Calculated results with some random noise added

Q: What does approximate HSE06 give for the strontium-vacancy pair (Sr_{Hf}–V_{O}) in monoclinic HfO₂ (P2₁/c) (remark: at or just beyond a band edge in HSE06)?
A: The (2-/3-) thermodynamic transition level below the conduction band edge is 0.01 eV.